- Zr$_6$O [#166]: ML-DFT (r2SCAN) elastic stiffness C11 192 GPa
- MgPd3Sn [Cmcm]: ML-DFT (r2SCAN) elastic stiffness C11 183 GPa
- CaSn3O8 [Cm]: ML-DFT (r2SCAN) elastic stiffness C11 184 GPa
- C$_{16}$H$_{20}$S$_6$N$_6$O$_{22}$Zn [#2]: ML-r2SCAN+rVV10 elastic stiffness C11 34 GPa
- Sc$_7$Ni$_4$Ir$_5$PdPt [#160]: ML-DFT (r2SCAN) elastic stiffness C11 270 GPa
- Zn$_2$MnSnO$_6$ [#146]: ML-r2SCAN+U elastic stiffness C11 342 GPa
- Y4SnTe2S [Imma]: ML-r2SCAN+rVV10 elastic stiffness C11 123 GPa
- SnTaAs2O8 [Cmmm]: ML-r2SCAN+U elastic stiffness C11 361 GPa
- Gd$_4$Y$_4$TeAs$_6$Se [#157]: ML-DFT (r2SCAN) elastic stiffness C11 145 GPa
- FeIrBN [#129]: ML-DFT (r2SCAN) elastic stiffness C11 398 GPa
- YAgGa$_2$Al [#119]: ML-DFT (r2SCAN) elastic stiffness C11 156 GPa
- Cs4Ca2Pu6NiSbO18 [P21]: ML-r2SCAN+U elastic stiffness C11 133 GPa